# Neural-network predictions for possibly hypothetical materials (not calculations)

With ML-DFT (r2SCAN), we obtain for AgScS₂ in Pnma, orthorhombic an optical dielectric constant calculated with r2SCAN of 7.82.
With ML-hybrid DFT (HSE06), we obtain for Mg₂SiGeN₄ in I4̄, tetragonal an ε∞ of 4.27.
With ML-r2SCAN and r2SCAN+rVV10, we obtain for Li₆Sn₂O₇ in P1̄, triclinic an ε∞ of 3.25.
Calculations on Sc₂(HPO₃)₃ in P6₃/m, hexagonal with ML-hybrid DFT (HSE06) yield an ε∞ of 2.50.
Calculations on Y₃WO₇ in Cmcm, orthorhombic with ML-HSE06, on the structure from r2SCAN+U+rVV10 yield an ε∞ of 4.40.
Calculations on Sc₃Fe₁₁Co₁₂B₄Se₃₆O₈ in R32, rhombohedral with ML-hybrid DFT (HSE06) yield an ε∞ of 8.8.
Calculations on Nb₂Ag₂Ge₂Se₅O₅ in P1̄, triclinic with ML-HSE06, on the structure from r2SCAN+rVV10 yield an optical dielectric constant ε∞ calculated with HSE06 of 6.31.
Calculations on Cs₂NpB₂O₇ in C2/c, monoclinic with ML-hybrid DFT (HSE06) yield an ε∞ of 2.89.
Calculations on Sr₃Mo₂O₉ in P6₃/mmc, hexagonal with ML-r2SCAN+U yield an ε∞ of 3.97.
Calculations on Ni₂PbTeO₆ in C2/m, monoclinic with ML-hybrid DFT (HSE06) yield an ε∞ of 4.49.
Calculations on Cd3V2O8 in Pmc21 with ML-hybrid DFT (HSE06) yield an ε∞ of 3.89.
With ML-r2SCAN and r2SCAN+rVV10, we obtain for Ge8Se7S in P-1 an ε∞ of 12.4.